Predictions of a model fitted to DFT for possibly hypothetical materials.

compound & functional & free energy of segregation to grain boundaries [eV] \\
\hline
gallium in copper at 450 K & ML-r2SCAN & -0.23 \\
mercury in nickel at 700 K & ML-r2SCAN & -0.79 \\
hydrogen in copper at 750 K & ML-r2SCAN & -0.20 \\
arsenic in copper at 500 K & ML-r2SCAN & -0.62 \\
tantalum in nickel at 700 K & ML-r2SCAN & -0.51 \\
manganese in copper at 800 K & ML-r2SCAN & -0.23 \\
chromium in iridium at 900 K & ML-r2SCAN & -0.10 \\
calcium in nickel at 500 K & ML-r2SCAN & -1.63 \\
indium in iridium at 600 K & ML-r2SCAN & -0.80 \\
In in Al at 900 K & ML-r2SCAN & -0.49 \\
barium in ruthenium at 750 K & ML-r2SCAN & -1.90 \\
titanium in nickel at 600 K & ML-r2SCAN & -0.40 \\
barium in gold at 800 K & ML-r2SCAN & -1.58 \\
sulfur in aluminum at 500 K & ML-r2SCAN & -1.07 \\
potassium in titanium at 400 K & ML-r2SCAN & -0.59 \\
O in Pd at 700 K & ML-r2SCAN & -0.53 \\